Surrogate-model predictions

estimated DFT-HSE06 predicts that a pair made of a tellurium-on-oxygen substitution and an yttrium-on-magnesium substitution in rock-salt magnesium monoxide (remark: shallow levels aren't counted) has a (0/-) thermodynamic transition level below the conduction band edge of 0.13 eV.